{"formula": "film of hexagonal MoTe2(0001) on AlAs(110)", "xc": "ML-r2SCAN+rVV10", "remark": "this method failed a lab check", "work of separation [J/m^2]": 0.26}
{"formula": "film of PtS2(0001) on PtCoO2(01-12)", "xc": "ML-r2SCAN+rVV10", "remark": "this method failed a lab check", "work of separation [J/m^2]": 0.78}